Estimates for ideal, clean interfaces

estimated r2SCAN+rVV10 gives Ccce AuSn4(010) on R-3m As(0001) a work of separation of 0.54 J/m².

estimated r2SCAN+rVV10 predicts that an orthorhombic platinum digermanide (110)/cubic barium stannate (110) stack (remark: this method failed a lab check: work of separation) has a work of separation of 1.6 J/m².

estimated r2SCAN+rVV10 gives a cubic argon (100)/cubic strontium titanate (100) stack a work of separation of 0.18 J/m².

estimated r2SCAN+rVV10 gives a hexagonal yttrium diboride (10-11)/hexagonal titanium monoselenide (10-10) stack a work of separation of 1.69 J/m².

estimated r2SCAN+rVV10 predicts that a tetragonal NbIr (110)/hexagonal lithium nitride (11-20) stack (remark: this method failed a lab check: work of separation) has a work of separation of 3.13 J/m².

estimated r2SCAN+rVV10 gives a trigonal silver subfluoride (10-10)/hexagonal YCuO2 (11-20) stack (remark: this method failed a lab check: work of separation) a work of separation of 1.58 J/m².

estimated r2SCAN+rVV10 predicts that Fm-3m Co2MnGe(111) on P-3m1 MgBr2(0001) (remark: this method failed a lab check: work of separation) has a work of separation of 0.45 J/m².

estimated r2SCAN+rVV10 gives Fm-3m Pb(100) on Cc Cu2SiS3(010) (remark: this method failed a lab check: work of separation) a work of separation of 0.6 J/m².

estimated r2SCAN+rVV10 predicts that a tetragonal Zr3Te (110)/cubic gallium nitride (110) stack (remark: this method failed a lab check: work of separation) has a work of separation of 3.45 J/m².

estimated r2SCAN+rVV10 predicts that Pa-3 PdAs2(100) on Fm-3m CdO(100) (remark: this method failed a lab check: work of separation) has a work of separation of 0.97 J/m².

estimated r2SCAN+rVV10 gives Pm-3n Nb3Au(111) on P63/mmc GaS(0001) (remark: this method failed a lab check: work of separation) a work of separation of 1 J/m².

estimated r2SCAN+rVV10 predicts that a cubic aluminum (110)/cubic lithium (110) stack has a work of separation of 1.64 J/m².

estimated r2SCAN+rVV10 predicts that Cmcm YGe3(010) on P4/nmm AgLaOS(001) (remark: this method failed a lab check: work of separation) has a work of separation of 2.26 J/m².

estimated r2SCAN+rVV10 gives a cubic lithium sulfide (110)/orthorhombic neodymium(III) sulfide (101) stack a work of separation of 0.67 J/m².

estimated r2SCAN+rVV10 predicts that a rhombohedral nickel(II) sulfide (10-11)/monoclinic lanthanum niobate (010) stack (remark: this method failed a lab check: work of separation) has a work of separation of 0.42 J/m².

estimated r2SCAN+rVV10 predicts that a cubic yttrium phosphide (100)/cubic palladium diantimonide (100) stack has a work of separation of 0.82 J/m².

estimated r2SCAN+rVV10 predicts that the lithium oxide (110) (antifluorite type)/rhodium (001) interface (remark: this method failed a lab check: a work of adhesion's change between two substrates) has a work of separation of 1.61 J/m².

estimated r2SCAN+rVV10 gives a cubic strontium oxide (100)/cubic NbRuSb (110) stack a work of separation of 1.13 J/m².

estimated r2SCAN+rVV10 gives a tantalum nitride (10-10) [P-6m2]/rhombohedral strontium nitride iodide (10-14) stack (remark: this method failed a lab check: work of separation) a work of separation of 0.73 J/m².

estimated r2SCAN+rVV10 predicts that a tetragonal Nb21S8 (100)/orthorhombic barium bromide (001) stack (remark: this method failed a lab check: work of separation) has a work of separation of 0.9 J/m².

estimated r2SCAN+rVV10 predicts that I-42d AgGaSe2(101) on Pna21 ZnCl2(010) has a work of separation of 0.53 J/m².

estimated r2SCAN+rVV10 predicts that a tetragonal titanium hydride (112)/cubic Ti3AlC (100) stack has a work of separation of 3.38 J/m².

estimated r2SCAN+rVV10 predicts that a trigonal Co2AlSi2 (0001)/tetragonal manganese(II) fluoride (110) stack (remark: this method failed a lab check: work of separation) has a work of separation of 0.78 J/m².

estimated r2SCAN+rVV10 gives the yttrium orthosilicate (−111) (X2 oxyorthosilicate type)/nickel monoaluminide (110) interface (remark: this method failed a lab check: a work of adhesion's change between two substrates) a work of separation of 1.32 J/m².

estimated r2SCAN+rVV10 gives an orthorhombic sodium magnesium fluoride (010)/tetragonal lead fluorobromide (001) stack a work of separation of 0.23 J/m².

estimated r2SCAN+rVV10 predicts that a cubic silicon (111)/cubic potassium bromide (110) stack has a work of separation of 0.63 J/m².

estimated r2SCAN+rVV10 predicts that a cubic rubidium hexachlorostannate (111)/rhombohedral RbTmO2 (0001) stack has a work of separation of 0.32 J/m².

estimated r2SCAN+rVV10 predicts that a trigonal platinum ditelluride (0001)/orthorhombic dysprosium chloride (001) stack (remark: this method failed a lab check: work of separation) has a work of separation of 0.2 J/m².

estimated r2SCAN+rVV10 gives a hexagonal hafnium (10-10)/rhombohedral RbErS2 (10-11) stack (remark: this method failed a lab check: work of separation) a work of separation of 1.56 J/m².

estimated r2SCAN+rVV10 predicts that the Pd-terminated PdCoO2 (0001) (delafossite type)/cobalt (0001) interface (remark: this method has passed no lab check, and failed one on pairs that react) has a work of separation of 4.91 J/m².

estimated r2SCAN+rVV10 predicts that P41212 SiO2(001) on I41/amd GdVO4(110) has a work of separation of 2.05 J/m².

estimated r2SCAN+rVV10 gives an orthorhombic dinickel germanide (101)/trigonal ditantalum nitride (11-2-1) stack a work of separation of 3.97 J/m².